Predictions of a model fitted to DFT for known or invented materials (not first-principles results):

[ML-r²SCAN+rVV10] Rb2NP2 (Fmmm, no. 69): predicted smallest direct band-gap energy Eg,dir = 0.83 eV
[ML-r2SCAN meta-GGA] Ag2ZnSnTe4 (I-4, no. 82): predicted smallest direct band-gap energy Eg,dir = 0.43 eV
[ML-HSE06 hybrid DFT] ScRh(BO3)2 (R32, no. 155): predicted smallest direct band-gap energy Eg,dir = 3.81 eV
[ML-HSE06 hybrid DFT] Nd3BiO6 (Ia-3) (remark: 4f levels left out): predicted smallest direct band-gap energy Eg,dir = 3.67 eV
[ML-HSE06 hybrid DFT] Na2Tl2PuS4 (C2/m): predicted smallest direct band-gap energy Eg,dir = 1.46 eV
[ML-HSE06 hybrid DFT] Na3TiF7 (Imma): predicted smallest direct band-gap energy Eg,dir = 6.35 eV
[ML-r²SCAN+D4] La2V2Sb2TeS8 (Pnma, no. 62): predicted smallest direct band-gap energy Eg,dir = 0.67 eV
[ML-r2SCAN meta-GGA] BaMg4O5 (I-4): predicted smallest direct band-gap energy Eg,dir = 3.80 eV
[ML-r2SCAN meta-GGA] BaMnSc2S5 (Pnnm): predicted smallest direct band-gap energy Eg,dir = 1.35 eV
[ML-r²SCAN+rVV10] YBi3O6 (P-1, no. 2): predicted smallest direct band-gap energy Eg,dir = 2.81 eV
[ML-r²SCAN+U] YMg6AlNi3O12 (P-1): predicted smallest direct band-gap energy Eg,dir = 3.93 eV
[ML-r²SCAN+U+rVV10] Co2RuO3(MnO3) (P-3): predicted smallest direct band-gap energy Eg,dir = 0.49 eV
[ML-r2SCAN meta-GGA] Mg4ZnTeS4 (Cm): predicted smallest direct band-gap energy Eg,dir = 2.67 eV
[ML-HSEsol] Zn4TeS3 (Pmn2_1, no. 31): predicted smallest direct band-gap energy Eg,dir = 2.78 eV
[ML-HSE06 hybrid DFT] Sr2VO4 (I4/mmm): predicted smallest direct band-gap energy Eg,dir = 2.71 eV
[ML-HSE06 hybrid DFT] Ag3CuTa4O12 (Pm, no. 6): predicted smallest direct band-gap energy Eg,dir = 2.48 eV
[ML-HSE06 hybrid DFT] K2SnBr6 (I4/m): predicted smallest direct band-gap energy Eg,dir = 2.64 eV
[ML-r²SCAN+rVV10] C16H13BrZr2O4Se (P-1, no. 2): predicted smallest direct band-gap energy Eg,dir = 2.67 eV
[ML-DFT-LDA] calcium silicon nitride (CaSiN2) (R-3m, no. 166): predicted smallest direct band-gap energy Eg,dir = 3.06 eV
[ML-r2SCAN meta-GGA] ScVCo2Sb2 (Pmn2_1, no. 31): predicted smallest direct band-gap energy Eg,dir = 0.89 eV
[ML-r2SCAN meta-GGA] NaMg2InF8 (Cmmm, no. 65): predicted smallest direct band-gap energy Eg,dir = 6.05 eV
[ML-HSE06 hybrid DFT] CaPuO2Br (P2_1/m, no. 11): predicted smallest direct band-gap energy Eg,dir = 3.01 eV
[ML-HSE06 hybrid DFT] Cs2SrPdF6 (I4/mmm): predicted smallest direct band-gap energy Eg,dir = 4.09 eV
[ML-HSE06 hybrid DFT] ZnCu3Ge2B3S9 (P-1, no. 2): predicted smallest direct band-gap energy Eg,dir = 2.63 eV